Learned estimates of DFT results for known or invented materials:

* crystalline Ir$_{3}$Os/a-Al$_{2}$O$_{3}$ interface: ML-r²SCAN (remark: a learned potential made the glass; this method failed a lab check) effective work function 5.32 eV
* crystalline Ta$_{3}$Ru/a-Al$_{2}$O$_{3}$ interface, with 7 interfacial O atoms per nm²: ML-r²SCAN (remark: a learned potential made the glass; this method failed a lab check) effective work function 4.35 eV